Estimates from a network trained on simulations for real and hypothetical materials.

[ML-r2SCAN+rVV10] C15H9IF2O (P-1, triclinic): conduction-band effective mass = 5.9 m_0
[ML-r2SCAN] PdLu2O4 (100) surface (Cmce, orthorhombic), from the bulk band edges: valence band maximum below the vacuum level = 5.64 eV